Source of all values: a machine-learned model estimating the named method's output, not calculations or measurements. Some random noise has been added.

Property: binding energy (neutral pair from neutral constituents, positive if bound); system: Se substituting for S neighboring Si substituting for S in zincblende ZnS; ML-hybrid DFT (HSE06) value: 0.61 eV.
Next is the (N<sub>i</sub>–Pt<sub>i</sub>) defect complex in cubic boron nitride (F-43m, no. 216), where ML-hybrid DFT (HSE06) puts the complex binding energy (energy cost of separating the pair) for neutral pair from neutral constituents at 4.6 eV.
For the (Ruᵢ–Cuᵢ) defect complex in zinc-blende GaAs (F-43m, No. 216), the association energy (energy released on pairing) for neutral defects at the ML-hybrid DFT (HSE06) level of theory is 0.7 eV.
The short answer is that the ML-hybrid DFT (HSE06) binding energy (positive if they attract) (between neutral defects) for the Hf–vacancy complex (Hf<sub>Sc</sub>–Va<sub>O</sub>) in cubic Sc<sub>2</sub>O<sub>3</sub> is -0.7 eV.
Based on ML-hybrid DFT (HSE06), the pairing energy for neutral pair from neutral constituents (energy released on pairing) for a pair made of a vacancy on the Si sublattice and an interstitial Pd atom in alpha-quartz silicon(IV) oxide (P3221, trigonal) is estimated at about 7.5 eV.
The value we adopt for the ML-hybrid DFT (HSE06) binding energy (positive if they attract) (between neutral defects) of substitutional tungsten on the gallium site adjacent to substitutional scandium on the gallium site (W(Ga)–Sc(Ga)) in wurtzite GaN (P6₃mc) is 1.10 eV.
We consider the W_i–Zn_i pair in cubic yttrium(III) oxide, for which the ML-hybrid DFT (HSE06) E_bind (positive means attraction) for neutral defects is 1.3 eV.
For a W–vacancy defect pair (W(B)–V(N)) in h-BN, the ML-hybrid DFT (HSE06) binding energy (positive if they attract) (between neutral defects) is 3.5 eV.
What does ML-hybrid DFT (HSE06) give for the E_b for neutral pair from neutral constituents (isolated defects minus complex) of Br on O's site next to interstitial Ni in MgO (Fm-3m)? 0.3 eV.
The ML-hybrid DFT (HSE06) data give the pair stabilization energy (energy saved by combining two neutral defects into a neutral complex) for the nearest-neighbour pair of Sb at a site normally held by S and an adsorbed C atom in 1L-WS2 as about 0.3 eV.
[ML-hybrid DFT (HSE06)] The complex binding energy (neutral pair from neutral constituents, energy cost of separating the pair) for a Be–Li defect pair (BeAl–LiAl) in theta-Al2O3 is 0.1 eV.
